Surrogate-model predictions

crystal  theory  remark  result
cubic BaMoO3(100) grown on trigonal MgI2(01-11)  ML-r2SCAN+rVV10  this method failed a lab check: work of separation  ideal work of separation (W_sep) 0.91 J/m2
tetragonal NbAs(001) grown on hexagonal MoP(10-11)  ML-r2SCAN+rVV10  -  ideal work of separation (W_sep) 4.52 J/m2
R32 Ni3Se2(10-11) on P-62m TaN(11-20)  ML-r2SCAN+rVV10  -  ideal work of separation (W_sep) 1.04 J/m2
cubic Au(111) grown on hexagonal YCu5(10-10)  ML-r2SCAN+rVV10  -  ideal work of separation (W_sep) 3.13 J/m2
CoAl(110) on top of CaCO3(10−14)  ML-r2SCAN+rVV10  this method failed a lab check: a work of adhesion's change between two substrates  separation work 0.65 J/m2
monoclinic NbSb2(20-1) grown on cubic Nb3Au(100)  ML-r2SCAN+rVV10  -  ideal work of separation (W_sep) 2.78 J/m2
orthorhombic LaRh(111) grown on cubic Pt(110)  ML-r2SCAN+rVV10  -  ideal work of separation (W_sep) 4.23 J/m2
hexagonal BaAg5(10-10) grown on cubic LaMg2(100)  ML-r2SCAN+rVV10  -  ideal work of separation (W_sep) 1.94 J/m2
hexagonal Zr(0001) grown on hexagonal Na3P(10-10)  ML-r2SCAN+rVV10  this method failed a lab check: work of separation  ideal work of separation (W_sep) 1.21 J/m2
orthorhombic RuB2(100) grown on SnSe(100) [Pnma]  ML-r2SCAN+rVV10  this method failed a lab check: work of separation  ideal work of separation (W_sep) 1.27 J/m2
tetragonal ZrAl3(001) grown on tetragonal SrMoO4(001)  ML-r2SCAN+rVV10  this method failed a lab check: work of separation  ideal work of separation (W_sep) 1.32 J/m2
cubic Cu(100) grown on hexagonal ZnS(10-10) [4H polytype]  ML-r2SCAN+rVV10  this method failed a lab check: work of separation  ideal work of separation (W_sep) 1.35 J/m2
tetragonal NbGa3(001) grown on tetragonal Cu2ZnSnS4(001)  ML-r2SCAN+rVV10  this method failed a lab check: work of separation  ideal work of separation (W_sep) 2.01 J/m2
Pnma HfSi(110) on R-3m RbErO2(10-14)  ML-r2SCAN+rVV10  this method failed a lab check: work of separation  ideal work of separation (W_sep) 1.19 J/m2
Na(110) on top of WO2(111)  ML-r2SCAN+rVV10  this method has passed no lab check, and failed one on pairs that react  separation work 1.07 J/m2
cubic HoRh(100) grown on monoclinic LiTa3O8(110)  ML-r2SCAN+rVV10  this method failed a lab check: work of separation  ideal work of separation (W_sep) 1.92 J/m2